Surrogate-model predictions

At the estimated r²SCAN+rVV10 level, Fm-3m PbF2 (111) covered by Pm-3m ScRh3 (111) (remark: this method failed a lab check: work of separation) shows a separation work of 1.29 J/m^2.
According to estimated r²SCAN+rVV10, Fm-3m LaMg3(100) on R-3m PdCoO2(0001) has a separation work of 4.78 J/m^2.
At the estimated r²SCAN+rVV10 level, P6_3/mmc Ti (0001) covered by Pnma PdGe (101) shows a separation work of 3.84 J/m^2.
At the estimated r²SCAN+rVV10 level, a film of RuAl (110) on O-terminated delafossite-type PtCoO2 (0001) (remark: this method has passed no lab check, and failed one on pairs that react) shows an ideal work of separation (W_sep) of 3.62 J/m^2.
At the estimated r²SCAN+rVV10 level, a film of Sr (111) on scheelite-type HfGeO4 (001) (remark: this method failed a lab check: a work of adhesion's change between two substrates) shows an ideal work of separation (W_sep) of 2.33 J/m^2.
At the estimated r²SCAN+rVV10 level, a film of In (101) on wolframite-type InTaO4 (−111) (remark: this method failed a lab check: a work of adhesion's change between two substrates) shows an ideal work of separation (W_sep) of 0.71 J/m^2.
According to estimated r²SCAN+rVV10, P4_2/nmc HfO2 (100) covered by I-42d CuGaS2 (110) has a separation work of 1.42 J/m^2.
According to estimated r²SCAN+rVV10, P4_2/mnm RuO2 (110) covered by Pm-3m VTc (110) has a separation work of 4.39 J/m^2.
At the estimated r²SCAN+rVV10 level, Fd-3m Si (110) covered by Pm-3m VIr3 (110) (remark: this method failed a lab check: work of separation) shows a separation work of 4.96 J/m^2.
According to estimated r²SCAN+rVV10, Pmn2_1 Cu2HgSiSe4 (110) covered by Fm-3m Ni (110) (remark: this method failed a lab check: work of separation) has a separation work of 2.02 J/m^2.
According to estimated r²SCAN+rVV10, F-43m ZnSe (100) covered by Pnnm FeP2 (101) has a separation work of 1.08 J/m^2.
At the estimated r²SCAN+rVV10 level, Pm-3m ScAl3 (100) covered by I4/mcm Ta2B (001) shows a separation work of 4.18 J/m^2.
According to estimated r²SCAN+rVV10, Fm-3m Cu (100) covered by Pm-3m MgPd (110) has a separation work of 2.73 J/m^2.
At the estimated r²SCAN+rVV10 level, P6_3/mmc Zr (10-11) covered by P6_3/mmc Lu (10-11) shows a separation work of 2.96 J/m^2.
According to estimated r²SCAN+rVV10, I4/mmm Sr2TiO4 (001) covered by Fm-3m Ca (111) (remark: this method failed a lab check: work of separation) has a separation work of 0.87 J/m^2.
According to estimated r²SCAN+rVV10, Fm-3m CoSi2 (110) covered by Im-3m Mo (110) has a separation work of 4.78 J/m^2.